Estimated by a model fitted to DFT

Crystal & Functional & Work of separation [J/m²] \\
\hline
film of Zr5Te4(110) [I4/m] on hafnium digermanide (010) [Cmcm] & ML-r²SCAN+rVV10 & 1.7 \\